Rough figures, taken from calculations and perturbed at random

* GaSb (space group F-43m), Ti substituting Ga and migrating via a Ga vacancy in charge state -2, zinc-blende: approximate HSE06 migration enthalpy (in all three dimensions) 1.67 eV
* bixbyite Y2O3, interstitially diffusing Fe [+3], unpaired electrons: 5: approximate r2SCAN long-range migration barrier (in all three dimensions) 1.23 eV
* BeO (space group P63mc), Cu_Be + V_Be complex with charge -2, wurtzite, unpaired electrons: 1: approximate HSE06 migration energy (within the (0 0 1) plane) 1.96 eV
* garnet Y3Al5O12, Au in interstitial configuration, q = -1: approximate r2SCAN (remark: r2SCAN's barrier changed by +0.37 eV from the smaller supercell to the larger, so it may not be converged in the cell's size; In r2SCAN a form with the displaced host atom further from the guest, or the host further rearranged, lies up to 0.9 eV below the lowest compact form) migration energy (in all three dimensions) 1.45 eV